InSe (space group P63/mmc), interstitial O
functional: ML-r2SCAN+rVV10, against HSE06's band edges
trap depth of the deepest defect level, relative to the nearest band edge: 0.307 eV

sodium niobium oxide (space group R-3, rhombohedral), lithium interstitial
functional: ML-r2SCAN, against HSE06's band edges
trap depth of the deepest defect level, relative to the nearest band edge: 1.14 eV

In2TeSe4 (space group I4/m, tetragonal), antimony substitutional on tellurium
functional: ML-r2SCAN+rVV10, against HSE06's band edges
trap depth of the deepest defect level, relative to the nearest band edge: 0.91 eV

Al2Sr2O5 (space group Ima2, orthorhombic), zinc substitutional on aluminum
functional: ML-r2SCAN, against HSE06's band edges
trap depth of the deepest defect level, relative to the nearest band edge: 1.16 eV

TiZrSi4O12 (space group P1, triclinic), platinum substitutional on titanium
functional: ML-r2SCAN, against HSE06's band edges
trap depth of the deepest defect level, relative to the nearest band edge: 1.78 eV

CdBe2Se3 (space group Fdd2), Ag on Cd's site
functional: ML-r2SCAN, against HSE06's band edges
trap depth of the deepest defect level, relative to the nearest band edge: 0.87 eV

VIO5 (space group P2_1, monoclinic), silver interstitial
functional: ML-r2SCAN, against HSE06's band edges
trap depth of the deepest defect level, relative to the nearest band edge: 1.22 eV

barium antimonate (space group P-31m, trigonal), chromium substitutional on antimony
functional: ML-r2SCAN, against HSE06's band edges
trap depth of the deepest defect level, relative to the nearest band edge: 2.15 eV